Estimated by a model fitted to DFT

According to surrogate r2SCAN+rVV10, CoSn(20-21) [P6/mmm] on V3Sn(100) [Pm-3n] has an interfacial work of separation of 3.19 J/m^2.